This document contains no calculations or measurements, only machine-learned estimates of what each named method would give. Some random noise has been added.

Turning to the Se-F pair (SeGe–FGe) in germanium, the ML-estimated HSE06 complex binding energy (positive if bound) for neutral pair from neutral constituents amounts to about 2.1 eV.
Evaluating the pairing energy for neutral defects (positive if bound) for a Ba dopant on a Ge site complexed with a Be dopant on a Ge site (Ba_{Ge}–Be_{Ge}) in zinc-blende Si0.5Ge0.5 (ordered alloy) with ML-estimated HSE06 gives 1.0 eV.
With ML-estimated r²SCAN, the segregation energy per dopant atom for the Mo/Si(110) heterointerface hosting interstitial Ni (remark: an idealized interface) is about -1.4 eV.
For an aluminum–palladium defect pair (Al(Ge)–Pd(Ge)) in diamond-cubic germanium (Fd-3m), the ML-estimated HSE06 binding energy for neutral pair from neutral constituents (positive = bound) is about 0.5 eV.
Result for Ag(111) deposited over 3.4e14 atoms/cm² of N on Ru-terminated RuSi(111) (caesium chloride type) (remark: this method has passed no lab check, and failed one on pairs that react), ML-estimated r²SCAN+rVV10 level, interfacial work of separation: 2.01 J/m2.
For one Ru atom in place of a host Mo atom and one Al atom adsorbed on the sheet side by side in MoS2 monolayer (remark: all defects neutral), ML-estimated HSE06 gives the defect-defect binding energy as 2.23 eV.
Within the ML-estimated r²SCAN+rVV10 approximation, the relaxed separation work (lower of the values for leaving the impurity on the film or on the substrate) for the interface between CoAl(110) and TaN(10-10) (tungsten carbide structure) containing 2.6 atoms of O per square nanometre (remark: this method has passed no lab check, and failed one on pairs that react) takes the value 1.6 J/m2.
In the case of Sb on the Si sublattice at the interface of SiGe(100) with an overlayer of Si0.6Ca0.4O1.16N0.29 (remark: an idealized interface; a learned potential made the glass), the segregation energy from ML-estimated r²SCAN is about -0.3 eV.
Turning to NiAl(110) deposited over an amount of Cl equivalent to 3/4 ML on Ta-terminated Ta2B(001) (CuAl2 type) (remark: this method has passed no lab check, and failed one on pairs that react), the ML-estimated r²SCAN+rVV10 relaxed adhesion energy (work per area to split the interface, minimized over which surface keeps the impurity) amounts to 1.4 J/m2.
The entry for a defect pair of a substitutional Ag dopant and vanadium at an interstitial site in Ge records the ML-estimated HSE06 pair binding energy for neutral defects (isolated defects minus complex) as 1.93 eV.
We report the ML-estimated HSE06 binding energy for neutral defects (energy released on pairing) for a pair made of a substitutional iron dopant and a palladium interstitial defect in germanium (Ge) as 1.27 eV.
